Calculated results with some random noise added

monoclinic HfO2 in P21/c, W on Hf's site next to Zr on Hf's site; approximate hybrid DFT (HSE06) (remark: some electrons of W_Hf–Zr_Hf(-3) may be the host's own; some electrons of W_Hf(-3) may be the host's own); binding energy (> 0 is attractive) for EF at the CBM: 0.11 eV
4H-SiC, P at the C position next to Cl at the C position (P_{C}–Cl_{C}); approximate hybrid DFT (HSE06); binding energy (> 0 is attractive) for Cl_{C} (q = -1) + P_{C} (q = +1) + e⁻ -> (Cl_{C}–P_{C}) (q = -1): 0.08 eV
monoclinic ZrO2, Y at the Zr position next to Mg at the Zr position (Y_{Zr}–Mg_{Zr}); approximate hybrid DFT (HSE06) (remark: the host may rearrange around Mg_Zr–Y_Zr(+1)); (+1/0) thermodynamic transition level above the valence band edge: 0.63 eV
alpha-quartz SiO2, C at the O position next to Al at the Si position (C_{O}–Al_{Si}); approximate hybrid DFT (HSE06) (remark: Al_Si–C_O(-1) is lower with its parts further apart; Al_Si–C_O(-3) has rearranged away from the named sites; Al_Si–C_O(-3) may not be converged); (−1/−3) thermodynamic transition level above the valence band edge: 5.89 eV
diamond cubic Si in Fd-3m, Zn on Si's site next to interstitial F; approximate hybrid DFT (HSE06); (+1/0) thermodynamic transition level above the valence band edge: 0.34 eV